# A fitted model's guesses (not first-principles results)

Bi-II, dilute Mn impurity | ML-r2SCAN+rVV10 | heat of solution from its element 0.73 eV
monoclinic Ag<sub>2</sub>CdSnSeS<sub>3</sub> in Cm, Al<sub>Sn</sub> defect | ML-HSE06 hybrid DFT (remark: further charges may be stable) | transition level above valence band (0/-1) 0.06 eV
orthorhombic HgCdTe<sub>2</sub> in Pbam, for T = 300 K | ML-r2SCAN meta-GGA | isotopically pure lattice thermal conductivity 0.48 W/(m K)
hexagonal Ti<sub>4</sub>AuC<sub>3</sub> in P-6m2 | ML-r2SCAN meta-GGA | phonon-limited resistivity at 300 K 37.0 μΩ cm
LaGa<sub>2</sub> on top of gallium nitride (0001) | ML-r2SCAN with HSE06 band edges (remark: this method failed a lab check) | electron barrier 0.64 eV
P-3m1 tantalum hemicarbide (10-10)/Pnma lead bromide (100) contact, fit 4 | ML-r2SCAN+rVV10 with HSE06 band edges (remark: this method failed a lab check) | electron barrier 1.16 eV
ScGa on top of SiGe(001) | ML-r2SCAN meta-GGA | interface energy -0.06 J/m²
Fr3ZnF6 in Fm-3m | ML-r2SCAN meta-GGA | formation energy -2.55 eV per atom
triclinic C<sub>15</sub>H<sub>12</sub>Li<sub>4</sub>OS in P-1 | ML-r2SCAN+rVV10 | electron effective mass 4.7 electron masses
SrWO3F2 in Cmcm | ML-r2SCAN+U | bulk modulus 71 GPa
tetragonal CaZn<sub>2</sub>Ga<sub>2</sub> in I4/mmm | ML-r2SCAN meta-GGA | bulk modulus 67 GPa
Pm-3n tungsten(100)/I-42m NiSi<sub>3</sub>P<sub>4</sub>(102) contact | ML-r2SCAN+rVV10 with HSE06 band edges (remark: this method failed a lab check) | electron barrier 0.45 eV
a-Nb<sub>0.6</sub>Si<sub>0.4</sub>O<sub>2.3</sub>–silicon interface | ML-r2SCAN with hybrid band edges (remark: a learned potential made the glass; this method failed a lab check) | electron barrier 0.49 eV
cubic Al<sub>3</sub>V in Fm-3m | ML-r2SCAN+rVV10 | bulk modulus 109 GPa
bilayer of VSiTe<sub>3</sub> | ML-r2SCAN+rVV10 (remark: this method failed a lab check) | work of separation 0.290 J/m²
Rb2Nb3O5F7 in C2/c | ML-r2SCAN meta-GGA | hole mass 5.9 m_e